Values estimated by a neural network for possibly hypothetical materials (not calculations).

Ba16O15Se [Im-3m, #229], (211) slab, from the bulk band edges by ML-r²SCAN => ionization potential 2.80 eV